ScPt (space group Cmcm) | ML-DFT-r2SCAN | reflectivity at the dip wavelength 42 %
Sc12CuRh15Au2 (space group Cmmm) | ML-DFT-r2SCAN | reflectivity at the dip wavelength 37 %
Ca3Ge3SbPt4Au2 (space group P4mm) | ML-DFT-r2SCAN | reflectivity at the dip wavelength 38 %
Mo9Ni7P6 (space group P-1) | ML-DFT-r2SCAN | reflectivity at the dip wavelength 52 %
ordered Sr0.5Ca0.5LaGe2 (space group Pmm2) | ML-DFT-r2SCAN | reflectivity at the dip wavelength 40 %
BaGaPt2 (space group Amm2) | ML-DFT-r2SCAN | reflectivity at the dip wavelength 43 %
LaPd2PtSi (space group P4mm) | ML-DFT-r2SCAN | reflectivity at the dip wavelength 43 %
CuTe (space group F-43m) | ML-DFT-r2SCAN | reflectivity at the dip wavelength 4 %
Hf13Mn13Si6 (space group P63/mmc) | ML-DFT-r2SCAN | reflectivity at the dip wavelength 49 %
CaRuSi3 (space group I4mm) | ML-DFT-r2SCAN | reflectivity at the dip wavelength 43 %
YCCl (space group C2/m) | ML-r2SCAN+rVV10 | reflectivity at the dip wavelength 14 %
Mg6MnP8Ru9 (space group I4/mmm) | ML-DFT-r2SCAN | reflectivity at the dip wavelength 42 %
AlTaAs2 (space group Amm2) | ML-DFT-r2SCAN | reflectivity at the dip wavelength 44 %
SrCuLaPd (space group Pmmm) | ML-DFT-r2SCAN | reflectivity at the dip wavelength 41 %
Si6PdAu (space group R-3m) | ML-DFT-r2SCAN | reflectivity at the dip wavelength 44 %
La5Ga2 (space group Ibam) | ML-DFT-r2SCAN | reflectivity at the dip wavelength 62 %
Pd2VCu (space group P4/mmm) | ML-DFT-r2SCAN | reflectivity at the dip wavelength 56 %
ScNi2Be20 (space group Fd-3m) | ML-DFT-r2SCAN | reflectivity at the dip wavelength 48 %
YbMg2Bi2 (space group P-3m1) | ML-r2SCAN+rVV10 | reflectivity at the dip wavelength 33 %
ScRhB2 (space group Pnma) | ML-DFT-r2SCAN | reflectivity at the dip wavelength 44 %
Sr3ScTe5 (space group P63/mcm) | ML-r2SCAN+rVV10 | reflectivity at the dip wavelength 23 %
TeCoIrAl (space group F-43m) | ML-DFT-r2SCAN | reflectivity at the dip wavelength 42 %
ScGaRu2 (space group P4/mmm) | ML-DFT-r2SCAN | reflectivity at the dip wavelength 33 %
Au2ZnPt2 (space group P63/mmc) | ML-DFT-r2SCAN | reflectivity at the dip wavelength 52 %